Surrogate-model predictions

Crystal; Functional; Remark; Result
I4/mcm AgAuF₄(100) with a Fd3̄m Ge(100) overlayer; ML-r²SCAN+rVV10; -; ideal work of separation (W_sep) 2.28 J m⁻²
Ibam SiSe₂(010) with a Pnnm PtGe₂(110) overlayer; ML-r²SCAN+rVV10; this method failed a lab check: work of separation; ideal work of separation (W_sep) 0.23 J m⁻²
Im3̄m Fe(100) with a P6₃/mmc Co(0001) overlayer; ML-r²SCAN+rVV10; -; ideal work of separation (W_sep) 4.65 J m⁻²
P3̄m1 SiTe₂(0001) with a P2₁/m TaS₃(101̄) overlayer; ML-r²SCAN+rVV10; -; ideal work of separation (W_sep) 0.23 J m⁻²
Fm3̄m Rb₂S(110) with a Pm3̄m HfIr₃(100) overlayer; ML-r²SCAN+rVV10; this method failed a lab check: work of separation; ideal work of separation (W_sep) 1.49 J m⁻²
P4₂/ncm AuI(001) with a F4̄3m GaN(110) overlayer; ML-r²SCAN+rVV10; -; ideal work of separation (W_sep) 0.3 J m⁻²
Pnma NiGe(001) with a Fm3̄m Au(100) overlayer; ML-r²SCAN+rVV10; -; ideal work of separation (W_sep) 2.38 J m⁻²
Fm3̄m RbI(110) with a F4̄3m InP(110) overlayer; ML-r²SCAN+rVV10; -; ideal work of separation (W_sep) 0.32 J m⁻²
I4̄ Cu₂ZnSnS₄(001) with a P2₁3 PdGa(100) overlayer; ML-r²SCAN+rVV10; this method failed a lab check: work of separation; ideal work of separation (W_sep) 1.15 J m⁻²
Zn(0001)/MgCO₃(101̄4) stack; ML-r²SCAN+rVV10; this method failed a lab check: a work of adhesion's change between two substrates; separation work 0.34 J m⁻²
P4/mmm TaRu(110) with a P6₃/mmc Nb₄AlC₃(0001) overlayer; ML-r²SCAN+rVV10; -; ideal work of separation (W_sep) 5.03 J m⁻²
Fd3̄m LuRh₂(100) with a Pm3̄m LaSn₃(110) overlayer; ML-r²SCAN+rVV10; -; ideal work of separation (W_sep) 3.07 J m⁻²
R-3m Bi4Se3(0001) on P63/mmc Ta4AlC3(0001); ML-r²SCAN+rVV10; -; ideal work of separation (W_sep) 2.6 J m⁻²
Pa3̄ ZnSe₂(110) with a Pbcn V₂C(110) overlayer; ML-r²SCAN+rVV10; this method failed a lab check: work of separation; ideal work of separation (W_sep) 3.8 J m⁻²
Fm-3m VH2(110) on P63/mmc CaIn2P2(10-10); ML-r²SCAN+rVV10; this method failed a lab check: work of separation; ideal work of separation (W_sep) 0.89 J m⁻²
F4̄3m BeTe(100) with a P6̄m2 TaN(101̄0) overlayer; ML-r²SCAN+rVV10; this method failed a lab check: work of separation; ideal work of separation (W_sep) 1.26 J m⁻²
P6₃/mmc MoS₂(0001) with a P6₃/m Ba₄Ta₂O₉(0001) overlayer; ML-r²SCAN+rVV10; -; ideal work of separation (W_sep) 0.25 J m⁻²
Cmcm TiSi₂(021) with a Fm3̄m ScS(100) overlayer; ML-r²SCAN+rVV10; -; ideal work of separation (W_sep) 1.42 J m⁻²
R-3m NaInSe2(10-14) on I4/mmm Sr3Ti2O7(001); ML-r²SCAN+rVV10; -; ideal work of separation (W_sep) 0.45 J m⁻²
P4₂/mnm ZnF₂(100) with a P4/mcc NbTe₄(110) overlayer; ML-r²SCAN+rVV10; this method failed a lab check: work of separation; ideal work of separation (W_sep) 0.29 J m⁻²
Pnma BaCu₂S₂(100) with a P2₁2₁2 Pd₇Se₄(110) overlayer; ML-r²SCAN+rVV10; this method failed a lab check: work of separation; ideal work of separation (W_sep) 1.52 J m⁻²
Cmcm InI(001) with a P6₃/mmc Hf₂S(0001) overlayer; ML-r²SCAN+rVV10; this method failed a lab check: work of separation; ideal work of separation (W_sep) 1.65 J m⁻²
I4/mmm Gd₂BiO₂(103) with an I4/mcm Zr₂Ni(101) overlayer; ML-r²SCAN+rVV10; -; ideal work of separation (W_sep) 2.46 J m⁻²
P3₁21 Te(101̄0) with a P6̄m2 MoP(101̄0) overlayer; ML-r²SCAN+rVV10; this method failed a lab check: work of separation; ideal work of separation (W_sep) 0.57 J m⁻²
I4/mmm VNi₃(101) with a Cmcm TiSi₂(001) overlayer; ML-r²SCAN+rVV10; -; ideal work of separation (W_sep) 4.6 J m⁻²
I4/mcm CsN₃(101) with a Pmc2₁ AlInN₂(010) [wurtzite (10-10)] overlayer; ML-r²SCAN+rVV10; -; ideal work of separation (W_sep) 0.67 J m⁻²
P6₃/mmc C(0001) with an I4₁/amd WB(112) overlayer; ML-r²SCAN+rVV10; -; ideal work of separation (W_sep) 0.47 J m⁻²
I4₁/amd ScPO₄(110) with an I4₁/amd YPO₄(110) overlayer; ML-r²SCAN+rVV10; -; ideal work of separation (W_sep) 1.05 J m⁻²
P3̄m1 Ge₂As₂Te₅(0001) with a P6₃/mmc Zr(0001) overlayer; ML-r²SCAN+rVV10; this method failed a lab check: work of separation; ideal work of separation (W_sep) 2.15 J m⁻²
Pm3̄m YMg(100) with a Pm3̄m SrHg(110) overlayer; ML-r²SCAN+rVV10; -; ideal work of separation (W_sep) 1.49 J m⁻²
Im-3m Fe(110) on P-3m1 CaZn2P2(10-11); ML-r²SCAN+rVV10; this method failed a lab check: work of separation; ideal work of separation (W_sep) 2.24 J m⁻²
P4/mmm CuAu(001) on P-3m1 MgBe2N2(10-11); ML-r²SCAN+rVV10; this method failed a lab check: work of separation; ideal work of separation (W_sep) 1.67 J m⁻²